These calculated values have been blurred a little, so none is exact

{"formula": "monoclinic gallia", "case": "complex formed by a Zr substitutional on Ga and a Cl substitutional on O", "xc": "approximate DFT-HSE06", "pairing energy (Cl_{O}⁺ + Zr_{Ga}⁺ → (Cl_{O}–Zr_{Ga})²⁺, positive means attraction) [eV]": -0.71}